Output of a DFT surrogate (not simulated directly)

an ML model of a learned potential run on amorphous Si68Sc13Y11Al8 oxide finished: density ρ = 2.71 g/cm³
an ML model of a learned potential run on amorphous La91Ti9 oxide finished: density ρ = 5.73 g/cm³
an ML model of a learned potential run on a-Ge₂₂Se₆₇S₁₁ (at.%) finished: density ρ = 3.71 g/cm³
an ML model of a learned potential run on amorphous Si19Sb3Te59Se19 finished: density ρ = 4.60 g/cm³
an ML model of a learned potential run on amorphous As34Sb3Se55Si8 finished: density ρ = 4.04 g/cm³
an ML model of a learned potential run on a-Si₀.₅₃La₀.₁₉Y₀.₁₉Ti₀.₀₉O₀.₉₆N₀.₅₇ finished: density ρ = 4.19 g/cm³
an ML model of a learned potential run on amorphous Si72S28 finished: density ρ = 2.88 g/cm³
an ML model of a learned potential run on amorphous Ge42Sb5Si6Se37Te10 finished: density ρ = 4.67 g/cm³
an ML model of a learned potential run on amorphous Ga5Si5Sb54Se36 finished: density ρ = 5.36 g/cm³
an ML model of a learned potential run on a-Si₂₄Sb₁₇Te₅₉ (at.%) finished: density ρ = 4.76 g/cm³
an ML model of a learned potential run on a-Si₁₁Sb₁₀S₇₉ (at.%) finished: density ρ = 2.36 g/cm³
an ML model of a learned potential run on a-As₃₆Sb₁₀Se₅₄ (at.%) finished: density ρ = 4.47 g/cm³